1. BaPr2HgO5 (space group P4/mbm), at 300 K: ML-DFT-r2SCAN isotopically pure lattice thermal conductivity 2.19 W/(m K)
2. WNb2Zr (space group Fm-3m): ML-DFT-r2SCAN plasma frequency 7.56 eV
3. MnLaSrSbO6 (space group Pc): ML-DFT-r2SCAN mean electron mass 0.56 electron masses
4. TiBe2 (space group P6/mmm): ML-r2SCAN+rVV10, from the Fermi surface mean plasma frequency 5.00 eV
5. MoTh4CeBaO14 (space group P-1): ML-DFT-r2SCAN estimated band gap 2.17 eV
6. Np2TiBr6Cl6 (space group Cmc21): ML-DFT-HSE06 estimated band gap 2.49 eV
7. Cu2MgCl6 (space group Pbcn), temperature: 300: ML-DFT-r2SCAN mean lattice thermal conductivity with one isotope of each element at 300 K by the Boltzmann equation in r2SCAN 1.18 W/(m K)
8. VH2/Ge(110): ML-DFT-r2SCAN interface energy 1.19 J/m²
9. C17H19N (space group P-1): ML-r2SCAN+rVV10 energy of formation -0.03 eV per atom
10. ordered Na0.5K0.5BC (space group Pbam): ML-TASK estimated band gap 1.02 eV
11. PdBSn (space group Pmn21), (110) face: ML-RPBE adsorption energy of C by RPBE 3.20 eV
12. AgCaAuF6 (space group P42nm): ML-DFT-r2SCAN hole mass 6.6 m_e
13. NiZnSe2 (space group Pmm2): ML-DFT-r2SCAN shear modulus 21.7 GPa
14. AlHgON (space group Pmc21), Al_Hg + Hg_Al antisite pair, charge: 0: ML-DFT-r2SCAN energy to exchange two nearby atoms 3.02 eV
15. Se61As20Ge19 glass: an ML model of a learned potential density 4.06 g/cm³
16. Fm-3m SrF2(111) on Fm-3m GeTe(100): ML-r2SCAN+rVV10 (remark: this method failed a lab check) work of separation 0.27 J/m²